* Ga9O8 in C2/m, (401) surface: ML-r2SCAN surface energy γ 0.77 J m-2
* (213)-oriented Cl4 Li1 Tl1 surface in I-4: ML-r2SCAN+rVV10 surface energy γ 0.21 J m-2